Compound & Symmetry & Method & 633 nm reflectance [%] \\
\hline
Ga$_{3}$NiBa$_{4}$ & Pmm2, orthorhombic & ML-r2SCAN meta-GGA & 47.3 \\
La$_{2}$Al$_{7}$Ga$_{6}$Si$_{3}$Pd$_{10}$ & P$\bar{4}$2m, tetragonal & ML-r2SCAN meta-GGA & 55.5 \\
Ir$_{6}$Zn$_{7}$Ti$_{3}$ & I4/mmm, tetragonal & ML-r2SCAN meta-GGA & 55.1 \\
YAg2InZn & I4mm & ML-r2SCAN meta-GGA & 67.6 \\
Zr2Sc4In3Pt2Au7 & Pm & ML-r2SCAN meta-GGA & 52.5 \\
Zr3Ni2GaZn3 & P-62m & ML-r2SCAN meta-GGA & 58.2 \\
Au$_{4}$Pd$_{3}$Pt & Immm, orthorhombic & ML-r2SCAN meta-GGA & 64.5 \\
Al$_{6}$Ni & Cmcm, orthorhombic & ML-r2SCAN meta-GGA & 78.7 \\
Pd$_{3}$Zn$_{8}$YLaBa$_{3}$ & P4/mmm, tetragonal & ML-r2SCAN meta-GGA & 55.9 \\
Ba2NiCuZn6 & Fm-3m & ML-r2SCAN meta-GGA & 51.6 \\
ZnY$_{2}$Ca & P4/mmm, tetragonal & ML-r2SCAN meta-GGA & 59.5 \\
RuZn$_{3}$Nb$_{8}$ & Pnnm, orthorhombic & ML-r2SCAN meta-GGA & 62.5 \\
ZnAuRb & P$\bar{3}$m1, trigonal & ML-r2SCAN meta-GGA & 57.5 \\
Rh$_{4}$Pt$_{18}$Pd$_{9}$Ti$_{2}$Hf$_{3}$ & P4/m, tetragonal & ML-r2SCAN meta-GGA & 65.2 \\
Al$_{6}$Rh$_{4}$La & I$\bar{4}$2m, tetragonal & ML-r2SCAN meta-GGA & 55.4 \\
Cu$_{6}$C$_{2}$Se$_{3}$S & C2/m, monoclinic & ML-r2SCAN meta-GGA & 37.7 \\
HfZrAs$_{2}$Au$_{4}$ & P1, triclinic & ML-r2SCAN meta-GGA & 51.7 \\
Ni$_{3}$Cu$_{4}$Ra$_{6}$Ba$_{3}$O$_{20}$ & R$\bar{3}$m, rhombohedral & ML-r2SCAN meta-GGA & 19.5 \\
La$_{3}$Ti$_{4}$B$_{10}$Ir$_{3}$ & P6/mmm, hexagonal & ML-r2SCAN meta-GGA & 53.1 \\
PtMg$_{2}$Ge$_{2}$ & C2/m, monoclinic & ML-r2SCAN meta-GGA & 48.2 \\
Al$_{2}$Pt$_{2}$La & P4/nmm, tetragonal & ML-r2SCAN meta-GGA & 59.1 \\
RhMg$_{6}$Ca$_{2}$Si & P$\bar{4}$m2, tetragonal & ML-r2SCAN meta-GGA & 58.1 \\
Pt$_{2}$Ag$_{8}$Zn$_{2}$Mg$_{3}$ & C2/m, monoclinic & ML-r2SCAN meta-GGA & 79.5 \\
La5Sc4Pt4 & I4/m & ML-r2SCAN meta-GGA & 58.8 \\